ML-r2SCAN gives a (111) slab of HfO₆Sr₂Ta in #225 a WF of 3.20 eV. ML-r2SCAN gives Ba₃NaO₆P in #156 an effective mass of electrons of 0.68 m0. ML-r2SCAN gives Bi₅Cu₂Rb₃S₁₀ in #2 an average linear thermal expansivity at room temperature of 21.0 ppm/K. ML-HSE06 gives Al₂F₈Zn in #15 a high-frequency relative permittivity of 1.94. ML-r2SCAN predicts that O₆RhSrY₂ in #14 (remark: without LO-TO splitting) has a maximum zone-center phonon frequency (no LO-TO splitting) of 648 cm⁻¹. ML-LDA predicts that Be₂N₄Ti₃ in #166 has a ΔHf of -1.77 eV/atom. ML-r2SCAN+rVV10 predicts that P-4m2 Ga2AsP(001) [zincblende (100)] on Fd-3m Y2Ti2O7(100) (remark: this method failed a lab check) has an ideal work of separation of 1.01 J m⁻². ML-r2SCAN+rVV10 with HSE06 band edges predicts that a rhombohedral BaGeF₆(101̄0)/hexagonal GaN(112̄0) heterostructure has a ΔEv (BaGeF₆ relative to GaN) of -4.60 eV. ML-r2SCAN predicts that Ru on ZnS(110) has an areal energy density of the interface of 1.87 J m⁻². ML-r2SCAN gives TaB on Si(100) an areal energy density of the interface of 1.97 J m⁻². ML-HSE06 gives ordered Cd₀.₅Zn₀.₅Se in #115 a predicted Eg of 1.84 eV. ML-r2SCAN predicts that the interface between largely disordered PtTi and HfO₂ (remark: a learned potential made the glass) has an unrelaxed work of separation of 3.97 J m⁻².